Estimated by a model fitted to DFT

| Compound | Space group | Case | Functional | Remark | Result |
|---|---|---|---|---|---|
| low quartz (SiO$_2$) | - | nearest-neighbor P$_{\mathrm{O}}$–Mg$_{\mathrm{Si}}$ pair | estimated hybrid DFT (HSE06) | - | pairing energy (positive means attraction) for neutral pair from neutral constituents 5.3 eV |
| rutile TiO$_2$ | - | nearest-neighbor F$_{\mathrm{i}}$–Ag$_{\mathrm{Ti}}$ pair | ML-predicted hybrid DFT (HSE06) | shallow levels aren't counted | (2−/4−) level relative to the valence band maximum 1.34 eV |
| m-ZrO$_2$ | - | nearest-neighbor Ni$_{\mathrm{i}}$–Mg$_{\mathrm{Zr}}$ pair | estimated hybrid DFT (HSE06) | shallow levels aren't counted | (+/0) level relative to the valence band maximum 1.32 eV |
| Si | - | nearest-neighbor Na$_{\mathrm{i}}$–F$_{\mathrm{i}}$ pair | estimated hybrid DFT (HSE06) | - | pairing energy (positive means attraction) for F$_{\mathrm{i}}$′ + Na$_{\mathrm{i}}^{•}$ → (F$_{\mathrm{i}}$-Na$_{\mathrm{i}}$)$^{×}$ 0.82 eV |
| aluminum nitride AlN | - | nearest-neighbor Ta$_{\mathrm{Al}}$–Li$_{\mathrm{Al}}$ pair | surrogate hybrid DFT (HSE06) | shallow levels aren't counted | (2+/+) level relative to the valence band maximum 0.18 eV |
| ordered ferroelectric HfZrO$_4$ | Pc | interstitial S diffusion, charge state 0 | ML-estimated DFT (r2SCAN) | - | migration barrier 0.87 eV |
| cubic BN | - | nearest-neighbor Nb$_{\mathrm{B}}$–C$_{\mathrm{N}}$ pair | surrogate hybrid DFT (HSE06) | - | pairing energy (positive means attraction) for C$_{\mathrm{N}}$′ + Nb$_{\mathrm{B}}^{••}$ → (C$_{\mathrm{N}}$-Nb$_{\mathrm{B}}$)$^{•}$ 2.25 eV |
| diamond-cubic C | Fd$\bar{3}$m | diffusion of C-site Nb via C vacancies, charge state 0 | estimated DFT (r2SCAN) | - | migration barrier 8.89 eV |
| 4H-SiC | - | pair made of an interstitial vanadium atom and an interstitial vanadium atom | ML-estimated hybrid DFT (HSE06) | - | pairing energy (positive means attraction) for E$_F$ at the VBM -1.86 eV |
| wurtzite BeO | P63mc | I on O's site next to Sc on Be's site | ML-predicted hybrid DFT (HSE06) | - | pairing energy (positive means attraction) for I$_{\mathrm{O}}^{•}$ + Sc$_{\mathrm{Be}}$′ → (I$_{\mathrm{O}}$-Sc$_{\mathrm{Be}}$)$^{×}$ 2.53 eV |
| corundum (Al$_2$O$_3$) | - | nearest-neighbor N$_{\mathrm{i}}$–W$_{\mathrm{Al}}$ pair | ML-estimated hybrid DFT (HSE06) | - | pairing energy (positive means attraction) for W$_{\mathrm{Al}}^{•}$ + N$_{\mathrm{i}}$′ → (W$_{\mathrm{Al}}$-N$_{\mathrm{i}}$)$^{×}$ 1.67 eV |
| gallium antimonide GaSb | - | nearest-neighbor N$_{\mathrm{Sb}}$–Mg$_{\mathrm{Ga}}$ pair | ML-predicted hybrid DFT (HSE06) | - | pairing energy (positive means attraction) for E$_F$ at the CBM 0.83 eV |